ML-r²SCAN predicts that tetragonal Sn$_4$Y$_{10}$C$_3$ (I4/mmm, tetragonal) has an elastic tensor component C$_{11}$ of 179 GPa.

ML-r²SCAN gives orthorhombic NiGa$_2$AlMg$_2$Ba$_2$ (Pmn2$_1$, orthorhombic) a CIE L* of 78.